ML estimates (not simulated directly)

According to ML-r²SCAN+rVV10 with HSE06 band edges, a Pb (111)/ZnO (11−20) stack has an n-SBH of -0.06 eV.
According to ML-r²SCAN, the (0001) surface of barium tantalum oxide (Ba3Ta2O8) (R-3m) (from the bulk band edges) has an ionization energy of 4.75 eV.
At the ML-r²SCAN level, the Mg–Mn exchange defect in magnesium manganese germanide (MgMnGe) (P4/nmm) (charge: 0) shows a ΔE for site exchange of a nearby atom pair of 0.96 eV.
According to ML-r²SCAN, PuSb4O12 (Im-3) has an elastic shear modulus of 98 GPa.
According to ML-r²SCAN with hybrid band edges, amorphous Y2O3 on 3C-SiC (remark: a learned potential made the glass; this method failed a lab check) has a conduction band offset (Y2O3 minus 3C-SiC) of 2.61 eV.
At the ML-r²SCAN+rVV10 level, SiO2 (101) (P4_12_12)/monoclinic Ta2Se3 (10-1) (remark: this method failed a lab check) shows an interfacial work of separation of 1.08 J/m².
At the ML-HSE06 + SOC level, the Al0.25Ga0.75As/Zn0.8125Cd0.1875Se interface, (001) orientation, at the in-plane lattice constant of Ge (remark: this method failed a lab check) shows a valence band offset of Al0.25Ga0.75As with respect to Zn0.8125Cd0.1875Se of 0.75 eV.
According to ML-r²SCAN, the Ca-La-Ag compound CaLaAg3 (R3m) has a formation energy of -0.23 eV atom⁻¹.
At the ML-r²SCAN+rVV10 level, amorphous AlHfSiON (25.6 at.% Al, 11.7 at.% Hf, 7.6 at.% Si, 11.6 at.% O and 43.6 at.% N) (remark: a learned potential made the glass) shows a density (d) of 5.36 g cm⁻³.
At the ML-r²SCANh level, cadmium magnesium oxide (CdMg3O4) (P3m1) shows an ε∞ of 3.26.
At the ML-r²SCAN level, a-SiO2/(Gd,Mo)Ox/a-HfO2 (Gd:Mo = 75:25 in the interlayer) (remark: a learned potential made the glass; this method failed a lab check; the HfO2 is largely crystalline) shows a threshold voltage shift of -0.335 V.
At the ML-r²SCAN+rVV10 level, amorphous lanthanum zirconium germanium oxide (Zr/(La+Zr+Ge) = 0.37, Ge/(La+Zr+Ge) = 0.08) (remark: a learned potential made the glass) shows a density (d) of 5.85 g cm⁻³.